Estimates for ideal, clean interfaces

{"formula": "P-43m Cu3TaSe4(100) on Cmc21 Cs2Se3(010)", "xc": "estimated r2SCAN+rVV10", "W_sep [J/m²]": 0.7}
{"formula": "P4/nmm InBi(102) on Pnma Co2Si(001)", "xc": "estimated r2SCAN+rVV10", "W_sep [J/m²]": 1.88}
{"formula": "La(111) on BaWO4(101) (scheelite structure)", "xc": "estimated r2SCAN+rVV10", "remark": "this method failed a lab check: a work of adhesion's change between two substrates", "W_sep [J/m²]": 0.86}
{"formula": "Pm-3m KHgF3(110) covered by Pm-3m HoHg(110)", "xc": "estimated r2SCAN+rVV10", "remark": "this method failed a lab check: work of separation", "W_sep [J/m²]": 3.91}
{"formula": "P-6m2 LiPd(0001) covered by P-3m1 Sc2C(01-11)", "xc": "estimated r2SCAN+rVV10", "W_sep [J/m²]": 2.9}
{"formula": "R-3m NaScO2(10-14) covered by Cmme Pb2OClF(111)", "xc": "estimated r2SCAN+rVV10", "W_sep [J/m²]": 0.74}
{"formula": "Pmmn Ag3Sn(001) covered by R-3m PdCoO2(0001)", "xc": "estimated r2SCAN+rVV10", "W_sep [J/m²]": 3.31}
{"formula": "Pm-3m PrHg(111) covered by Im-3m W(100)", "xc": "estimated r2SCAN+rVV10", "W_sep [J/m²]": 3.07}
{"formula": "Fm-3m KI(110) covered by P-4m2 CdZnTe2(100) [zincblende (110)]", "xc": "estimated r2SCAN+rVV10", "W_sep [J/m²]": 0.21}
{"formula": "P63/mmc BN(0001) covered by P6/mmm VB2(10-12)", "xc": "estimated r2SCAN+rVV10", "remark": "this method failed a lab check: work of separation", "W_sep [J/m²]": 0.81}
{"formula": "Pmmn Cu3Ge(001) covered by I4/mcm CoSn2(100)", "xc": "estimated r2SCAN+rVV10", "W_sep [J/m²]": 1.67}
{"formula": "Ce(001) on Ti2N(110) (anti-rutile structure)", "xc": "estimated r2SCAN+rVV10", "remark": "this method has passed no lab check, and failed one on pairs that react", "W_sep [J/m²]": 2.8}